In place of calculations or measurements, all entries below give a machine-learned model's estimate of what the named method would yield. Some random noise has been added.

[ML-estimated HSE06] The binding energy of the added interstitial for silicon containing Hf at an interstitial site attached to a vacancy whose nearest neighbours include one N (remark: all defects neutral) is about 4.5 eV.
For a complex of substitutional Ru on the La site and Cl occupying one O site at nearest-neighbour separation in hexagonal La2O3 (remark: all defects neutral), the ML-estimated HSE06 defect-defect binding energy is 1.6 eV.
As for the interface between Ir(001) and rhombohedral perovskite-type LaAlO3(11-20) containing H impurities at 3.3e14 cm⁻² (remark: this method failed a lab check: a work of adhesion's change between two substrates), the relaxed work of adhesion with ML-estimated r2SCAN+rVV10 comes out at 1.2 J/m2.
The ML-estimated r2SCAN+rVV10 data give the relaxed work of separation (cost per unit area of detaching the film, with the impurity on the more favourable face) for Sn(100) deposited over H impurities at 5.6e14 cm⁻² on Ti-ended Mn5Si3-type Ti5Si3(0001) (remark: this method has passed no lab check, and failed one on pairs that react) as 1.6 J/m².
With the ML-estimated HSE06 functional, the total vacancy-dopant binding energy for the C2InV cluster in Si (Fd-3m) (remark: all defects neutral) works out to 2.38 eV.
In the case of the 1NN complex of O at an interstitial site with the Ti interstitial in ZnS (F-43m), the pair dissociation energy (energy needed to split the neutral pair into isolated neutral defects) from ML-estimated HSE06 is about 5.1 eV.
